Learned estimates of DFT results for known or invented materials (not simulated directly):

Calculations on Sr3LaZn8 in P-3m1, No. 164 with ML-DFT-r2SCAN yield a dielectric loss factor ε″ at 633 nm wavelength of 15.1. Calculations on BaEuAg2S2F2 in P4mm, No. 99 with ML-DFT-r2SCAN yield a dielectric loss factor ε″ at 633 nm wavelength of 0.2. Calculations on MnGe4P4IrPd5 in P-1 with ML-DFT-r2SCAN yield a dielectric loss factor ε″ at 633 nm wavelength of 21.9. Calculations on Sc2MnPt3Si4 in P-4m2, No. 115 with ML-DFT-r2SCAN yield a dielectric loss factor ε″ at 633 nm wavelength of 18.4. Calculations on WNiRu in Ama2, No. 40 with ML-DFT-r2SCAN yield a dielectric loss factor ε″ at 633 nm wavelength of 38.0. With ML-DFT-r2SCAN, we obtain for Sc2VAlAg in P4mm, No. 99 a dielectric loss factor ε″ at 633 nm wavelength of 19.1. Calculations on Fe2MnSb in Fm-3m with ML-DFT-r2SCAN yield a dielectric loss factor ε″ at 633 nm wavelength of 19.3. Calculations on Sc4Pt3Zn in R-3m, No. 166 with ML-DFT-r2SCAN yield a dielectric loss factor ε″ at 633 nm wavelength of 7.1. With ML-DFT-r2SCAN, we obtain for Sc2N in P-3m1, No. 164 a dielectric loss factor ε″ at 633 nm wavelength of 8.4. Calculations on MgTa2As3Pt in F222, No. 22 with ML-DFT-r2SCAN yield a dielectric loss factor ε″ at 633 nm wavelength of 17.9. Calculations on Tm2PbTe in R-3m, No. 166 with ML-r²SCAN+rVV10 yield a dielectric loss factor ε″ at 633 nm wavelength of 12.6. Calculations on CuRu6Zn in P-6m2, No. 187 with ML-DFT-r2SCAN yield a dielectric loss factor ε″ at 633 nm wavelength of 44.9. With ML-DFT-r2SCAN, we obtain for Mg2Ag2Pt in Immm, No. 71 a dielectric loss factor ε″ at 633 nm wavelength of 8.6. With ML-DFT-r2SCAN, we obtain for Mg2AlGa6Ge5 in P21/m, No. 11 a dielectric loss factor ε″ at 633 nm wavelength of 35.2. With ML-DFT-r2SCAN, we obtain for Pd3C in P6322, No. 182 a dielectric loss factor ε″ at 633 nm wavelength of 17.1. With ML-DFT-r2SCAN, we obtain for YPt in Pnma, No. 62 a dielectric loss factor ε″ at 633 nm wavelength of 12.6. Calculations on LaTcPC in P4/nmm, No. 129 with ML-DFT-r2SCAN yield a dielectric loss factor ε″ at 633 nm wavelength of 15.7. Calculations on La5Y15Cr2Sn6Pd4 in P21, No. 4 with ML-DFT-r2SCAN yield a dielectric loss factor ε″ at 633 nm wavelength of 16.2. Calculations on Mg3Co4B4N3 in I4/mmm, No. 139 with ML-DFT-r2SCAN yield a dielectric loss factor ε″ at 633 nm wavelength of 14.6. With ML-DFT-r2SCAN, we obtain for Zr5V2Ni5Sb3 in P4/mmm, No. 123 a dielectric loss factor ε″ at 633 nm wavelength of 22.3. With ML-r²SCAN+rVV10, we obtain for Cs3IrSb2 in Ibam, No. 72 a dielectric loss factor ε″ at 633 nm wavelength of 5.1. Calculations on Ni3Ir10Pd3 in Cmc21 with ML-DFT-r2SCAN yield a dielectric loss factor ε″ at 633 nm wavelength of 34.0. With ML-DFT-r2SCAN, we obtain for Hf3RuGa3 in C2/m a dielectric loss factor ε″ at 633 nm wavelength of 17.3. With ML-DFT-r2SCAN, we obtain for Cu5AuAl4 in P4/mmm, No. 123 a dielectric loss factor ε″ at 633 nm wavelength of 27.7.